Estimates, from a fitted model

# ML-estimated lattice thermal conductivity [W/(m K)]; ML-estimated melting point [K]; ML-estimated heat of formation [eV/atom]
ScZnAg (F-43m): 3.7 1200 -0.33
TlCrGe2TeS3: 0.9 920 -0.45
BaIn2Te: 0.8 1200 -0.91
Zn5In2Sb6: 2.0 800 -0.11
Ba2GaBi2: 0.77 1200 -0.86
ZrSeO: 6.2 2000 -2.68
NaPNiSe4: 1.4 900 -0.50
Ag2GeHgTe4: 0.40 850 -0.11
Eu0.96Fe3.4Co0.6Sb11.94: 1.5 1100 -0.21
Mn3Ir0.5Co0.5Si: 6.2 1600 -0.30
MgCo5.52Ni0.48P4 (No. 187): 5.7 1500 -0.60
Sr3Eu2Mn4Ag3P7: 2.1 1400 -0.87
Dy0.0182Ce0.8918Fe4Sb11.97: 1.5 1200 -0.23
Mg0.98TiCo0.02O3: 7.5 2000 -3.25
Mn4Sb2Nb: 3.7 1400 -0.20
LaNi0.45Fe0.55As: 2.9 1500 -0.99
Cu0.9Ag0.1InTe2: 3.0 1000 -0.32
LiNiAs: 3.1 1100 -0.52
MgTi(NiP)2: 5.4 1500 -0.87
TlAs: 3.3 710 0.00
ScZnS2: 3.1 1600 -1.68
Ce3Bi4Te3: 1.7 1600 -1.12
Ba0.98Ca0.02SrGa4: 2.0 1200 -0.49
Nb0.85Co0.97Ir0.03Sb (No. 216): 4.0 1700 -0.35